Estimated by a model fitted to DFT

Task: estimate the ML-predicted HSE06 result for a nearest-neighbor pair of Sn on the C site and Si substituting for C in 4H-SiC (remark: shallow levels aren't counted).
Answer: position of the +1/0 level above the VBM 1.18 eV

Task: estimate the surrogate HSE06 result for the 1NN complex of Na at a site normally held by Si with the B_Si substitutional defect in quartz (SiO2) in P3221 (remark: shallow levels aren't counted).
Answer: thermodynamic charge transition level (-3/-4) from the valence band 5.38 eV

Q: What does ML-predicted HSE06 give for indium in place of one hafnium atom paired with nitrogen replacing an oxygen atom in polar orthorhombic HfO2 (remark: shallow levels aren't counted)?
A: The transition level for +3/+2 relative to the VBM is 1.31 eV.

Task: estimate the estimated HSE06 result for a single Nb atom replacing Al and one C atom in place of a host O atom on neighbouring sites in alpha-Al2O3 in R-3c (remark: shallow levels aren't counted).
Answer: (+8/+6) level measured from the valence band maximum 0.6 eV

Task: estimate the surrogate HSE06 result for a nearest-neighbor pair of a Na_i interstitial and a tellurium atom occupying a silicon site in diamond cubic Si (remark: shallow levels aren't counted).
Answer: transition level above valence band (+2/+1) 0.36 eV

Task: estimate the surrogate HSE06 result for a Mn_Al substitution paired with a Sn atom occupying an Al site in wurtzite AlN in P63mc (remark: shallow levels aren't counted).
Answer: E(+1/0) − E_VBM 1.78 eV